Surrogate-model predictions

{"formula": "Pb(111) on Sr2TiO4(001) (K2NiF4 structure)", "xc": "estimated r²SCAN+rVV10", "remark": "this method failed a lab check: a work of adhesion's change between two substrates", "work of separation [J m⁻²]": 0.54}
{"formula": "hexagonal copper aluminum oxide (10-10)/tetragonal Bi2OS2(001) interface", "xc": "estimated r²SCAN+rVV10", "work of separation [J m⁻²]": 0.39}
{"formula": "VSi-terminated trivanadium silicide (001) covered by tantalum(110)", "xc": "estimated r²SCAN+rVV10", "remark": "this method has passed no lab check, and failed one on pairs that react", "work of separation [J m⁻²]": 4.9}
{"formula": "cubic SrMg(110)/hexagonal chromium antimonide (0001) interface", "xc": "estimated r²SCAN+rVV10", "work of separation [J m⁻²]": 1.57}
{"formula": "I4/mcm CuAl2(110) on P63/mmc Ho(10-11)", "xc": "estimated r²SCAN+rVV10", "work of separation [J m⁻²]": 2.84}
{"formula": "tetragonal Nb4O5(201)/tetragonal calcium peroxide (001) interface", "xc": "estimated r²SCAN+rVV10", "remark": "this method failed a lab check: work of separation", "work of separation [J m⁻²]": 3.76}
{"formula": "tetragonal dinickel boride (110)/B2 VTc(110) interface", "xc": "estimated r²SCAN+rVV10", "work of separation [J m⁻²]": 4.79}
{"formula": "spinel magnesium scandium sulfide (110)/orthorhombic dicalcium germanide (011) interface", "xc": "estimated r²SCAN+rVV10", "work of separation [J m⁻²]": 1.49}
{"formula": "P6/mmm AlB2(0001) on F-43m AlAs(111)B", "xc": "estimated r²SCAN+rVV10", "remark": "this method failed a lab check: work of separation", "work of separation [J m⁻²]": 1.41}
{"formula": "PuBr3-type dysprosium chloride (021)/rhombohedral sodium lutetium sulfide (0001) interface", "xc": "estimated r²SCAN+rVV10", "work of separation [J m⁻²]": 0.39}
{"formula": "orthorhombic Nb2B3(111)/cubic potassium oxide (111) interface", "xc": "estimated r²SCAN+rVV10", "remark": "this method failed a lab check: work of separation", "work of separation [J m⁻²]": 1.36}
{"formula": "cubic Co2MnSi(110)/tetragonal Ta3B2(100) interface", "xc": "estimated r²SCAN+rVV10", "work of separation [J m⁻²]": 4.26}